Approximate values from a learned model for materials that may not exist (not calculations).

amorphous Hf40Se40Ge20 was studied in ML-r²SCAN (remark: a learned potential made the glass), where its static dielectric constant equals 18.6. Ti3Ga3Sb2 (space group Pmm2) was studied in ML-r²SCAN, where its estimated band gap equals 0.00 eV. a TaN(100) contact to monolayer α-In2Se3 (octahedral In down) was studied in ML-r2SCAN+rVV10, where its unrelaxed work of separation equals 2.91 J/m². Within ML-HSE06, on the structure from r2SCAN+rVV10, Sr8MnCuO10 (space group Pnnm) is found to have an electronic permittivity of 3.66. Within ML-r2SCAN and r2SCAN+rVV10, TlGe52Bi (space group R3m) is found to have a static permittivity of 20.1. Within ML-HSE, La6Zn6Br9N7 (space group Cm) is found to have an electronic permittivity of 4.77. the Sn(100)/ReO3(110) (rhenium trioxide structure) interface was studied in ML-r2SCAN+rVV10 (remark: this method failed a lab check), where its work of separation equals 0.63 J/m². Within ML-r²SCAN, amorphous (MgO)0.39(SiO2)0.3(GeO2)0.31 (remark: a learned potential made the glass) is found to have a static dielectric constant of 7.49. the rock-salt HoAs(100)/cubic CsF(110) interface was studied in ML-r2SCAN+rVV10 (remark: this method failed a lab check), where its work of separation equals 0.71 J/m². a TaWMoO(010) slab (space group Pmmm) was studied in ML-r²SCAN, where its work function equals 4.06 eV. the monoclinic Li3TaO4(001)/cubic SrTiO3(100) heterojunction was studied in ML-r2SCAN+rVV10 with HSE06 band edges, where its valence offset (film less substrate) equals -0.65 eV. Sc4IrAl2 (space group C2/m) was studied in ML-r²SCAN, where its shear modulus equals 40.6 GPa. amorphous Mg46As34Al14La6 oxide was studied in ML-HSE (remark: a learned potential made the glass), where its estimated gap with tail states equals 4.84 eV. The point defect Se_{P} in LiBeP (space group P4/nmm) (in the growth that favours it most) was studied in ML-r2SCAN with HSE06 band edges (remark: further charges may be stable), where its formation energy with Fermi level in mid gap equals 0.85 eV. Be3Mg4Si3O12S (space group P-43n) was studied in ML-r2SCAN+U, where its hole mass equals 14.3 m_e. a HfTa3Ga2(001) slab (space group P4/mmm) was studied in ML-r²SCAN, where its work function equals 4.03 eV. Rb4GaAlSb4 (space group Pnma) was studied in ML-r²SCAN, where its estimated band gap equals 1.29 eV. Within ML-r²SCAN, Ag3In (space group P-6m2) is found to have a resistivity at 300 K of 6.0 μΩ cm. Within ML-HSE06+SOC, In0.625Ga0.375P0.4375Sb0.5625/In0.1875Ga0.8125Sb on InP(001) (remark: this method failed a lab check) is found to have a hole barrier from the first layer into the second of -0.43 eV. Within ML-r2SCAN+rVV10, C13H17NIn2S (space group P-1) is found to have a mean electron mass of 4.1 electron masses. Ta2AlC on InAs(001) was studied in ML-r²SCAN, where its interface energy equals 0.56 J/m². The point defect Va_{O} in Ca2(BO3)Br (space group Pnma) was studied in ML-DD-RSH-CAM (remark: further charges may be stable), where its transition level above valence band (+1/0) equals 4.67 eV. Within ML-r²SCAN, Sc2HfTiRh4 (space group I4/mmm) is found to have an estimated band gap of 0.00 eV. Zr2Mg3Cu4 (space group P-3m1) was studied in ML-r²SCAN, where its shear modulus equals 38.7 GPa.